Predictions of a model fitted to DFT for materials that may not exist.

Calculations on Cu4Mn3Pt5O16 (space group Pm) with ML-r²SCAN+U yield a K_0 of 176 GPa.